Estimated by a model fitted to DFT

Crystal & Space group & Case & Method & Remark & Result \\
\hline
4H-carborundum & - & pair made of Zn substituting for C and vanadium substituting for Si & ML-predicted HSE06 & - & E$_{b}$ for ($\mathrm{vanadium_{Si}}$-$\mathrm{Zn_{C}}$)$^{+2}$ from $\mathrm{vanadium_{Si}}^{+1}$ + $\mathrm{Zn_{C}}^{+1}$ (energy released on pairing) 0.82 eV \\
GaP & - & +3 state of the N_P-V_P pair, zinc-blende & ML-HSE06 & - & migration barrier 2.32 eV \\
GaN & - & S atom at an interstitial site in the +2 charge state, wurtzite & ML-HSE06 & - & migration barrier 1.47 eV \\
ZnS & F-43m & mobile interstitial Br in charge state +3, zinc-blende & surrogate r2SCAN & - & rate-limiting migration barrier 1.03 eV \\
θ-Al2O3 & - & W_Al substitution paired with a Co_i interstitial & ML-HSE06 & - & fixed-charge binding energy (q = +2) -0.29 eV \\
periclase (MgO) & - & C interstitial as a nearest neighbour of the O vacancy & surrogate HSE06 & - & reaction energy gain for v_O(+1) + C_i(+1) → v_O–C_i(+2) 1.95 eV \\
alpha-SnO & P4/nmm & Al substituting for Sn next to Be occupying one Sn site & ML-HSE06 & - & equilibrium binding energy at mid-gap 0.23 eV \\
AlAs & F-43m & vacancy-mediated F diffusion, zinc-blende, on As's site, paired with a vacancy of As, charge +3 & ML-r2SCAN & - & hopping barrier for long-range diffusion 2.26 eV \\
LaAlO3 & - & diffusing Co interstitials carrying total charge 0, rhombohedral & ML-estimated r2SCAN & - & energy barrier for diffusion (excluding formation) 1.39 eV \\
β-Ga2O3 & - & complex of C at an O site and Sc in place of one Ga atom & ML-estimated HSE06 & shallow levels aren't counted & transition level above valence band (+4/+3) 2.07 eV \\
sphalerite ZnTe & - & W replacing a Zn atom beside a C_Zn substitution & ML-estimated HSE06 & shallow levels aren't counted & ε(+3/+2) − E_V 0.34 eV \\
wurtzite ZnO & - & nearest-neighbor pair of a Ni_i interstitial and a copper interstitial & ML-predicted HSE06 & - & binding energy (positive if they attract) (Cu_i(+1) + Ni_i(+1) → Cu_i–Ni_i(+2)) -0.29 eV \\
C-type Y2O3 & - & F on O's site next to interstitial N & ML-HSE06 & shallow levels aren't counted & thermodynamic charge transition level (+2/+1) from the valence band 2.01 eV \\
baddeleyite (ZrO2) & - & La_Zr substitutional defect immediately neighbouring the Cd_Zr substitutional defect & surrogate HSE06 & shallow levels aren't counted & +2/+1 thermodynamic level (from VBM) 0.17 eV \\
silicon & - & nearest-neighbor pair of a N_i interstitial and Au substituting for Si & ML-estimated HSE06 & shallow levels aren't counted & transition level above valence band (+1/0) 0.13 eV \\
crystalline InGaZnO4, with Ga and Zn ordered in rows & - & complex of aluminum in place of one gallium atom and yttrium on the gallium site & ML-predicted HSE06 & - & fixed-charge binding energy (q = 0) 0.06 eV \\
anatase TiO2 & I41/amd & nearest-neighbor pair of Ga substituting for O and a Ca atom occupying a Ti site & surrogate HSE06 & - & binding energy (attraction positive) for Ca_Ti(-2) + Ga_O(-1) → Ca_Ti–Ga_O(-3) -0.13 eV \\
ZrSiO4 & I41/amd & Mg_Zr-Zr_O complex & estimated HSE06 & - & pair binding energy at total charge -1 1.72 eV \\
HfZrO4 & Pc & Al on the Zr site next to I at an O site, an ordered alloy & ML-estimated HSE06 & - & binding energy in the neutral charge state 5.54 eV \\
zinc-blende GaSb & F-43m & nearest-neighbour configuration of one W atom in place of a host Ga atom and one Te atom in place of a host Sb atom & ML-HSE06 & - & binding energy (positive if they attract) (Te_Sb(+1) + W_Ga(-1) → Te_Sb–W_Ga(0)) 0.6 eV \\
Si2N2O & Cmc21 & Te_O-V_O complex & ML-predicted HSE06 & - & complex binding energy with E_F at the valence band's top -0.73 eV \\
LiTaO3 & - & interstitially diffusing H in the -1 charge state, rhombohedral & ML-predicted r2SCAN & - & kinetic barrier to long-range diffusion 0.76 eV \\
HfO2 & Pca21 & B atom occupying a Hf site paired with substitutional P on the Hf sublattice & surrogate HSE06 & - & pair binding energy (B_Hf(-1) + P_Hf(-1) → B_Hf–P_Hf(-2)) 0.84 eV \\
wurtzite AlN & P63mc & In_Al-Zn_Al pair & ML-HSE06 & - & association energy for In_Al(0) + Zn_Al(0) → In_Al–Zn_Al(0) 0.03 eV \\
hexagonal BN & - & complex of an extra, interstitial C atom and a Ni interstitial & estimated HSE06 & - & energy gain upon C_i(0) + Ni_i(+1) → C_i–Ni_i(+1) 1.66 eV \\
hexagonal La2O3 & - & +1 state of mobile interstitial Ni & estimated HSE06 & - & kinetic barrier to long-range diffusion 0.64 eV \\
zinc-blende SiGe & F-43m & As on Ge's site next to C on Si's site, an ordered alloy & ML-predicted HSE06 & - & binding energy for As_Ge(+1) + C_Si(0) + e⁻ → As_Ge–C_Si(0) 0.06 eV \\
zinc-blende InP & - & complex of a N_P substitution and Ti substituting for In & ML-predicted HSE06 & shallow levels aren't counted & ε(+1/0) referenced to the valence band edge 0.81 eV \\
zinc-blende GaAs & - & C on As's site next to interstitial Mn & ML-estimated HSE06 & - & fixed-charge binding energy for C_As(-1) + Mn_i(0) → C_As–Mn_i(-1) 0.2 eV \\
alpha-quartz SiO2 & P3221 & complex of Br substituting for O and substitutional Zn on the Si site at nearest-neighbour separation & estimated HSE06 & - & binding energy (positive if they attract) (Br_O(+1) + Zn_Si(0) → Br_O–Zn_Si(+1)) 2.59 eV \\
diamond-cubic germanium & - & interstitial vanadium diffusion, +3 charge state & estimated r2SCAN meta-GGA & - & migration barrier 0.96 eV \\
tetragonal SrTiO3 & - & Mg on Ti's site next to Sc on Ti's site & ML-HSE06 & - & binding energy of the complex formed via Mg_Ti(-2) + Sc_Ti(-1) → Mg_Ti–Sc_Ti(-3) -0.26 eV \\